Estimates for ideal, clean interfaces

Compound, Functional, Remark, W_sep [J/m²]
tetragonal CsAgO(110) covered by hexagonal Ti2AlN(0001), surrogate r2SCAN+rVV10, this method failed a lab check: work of separation, 3.27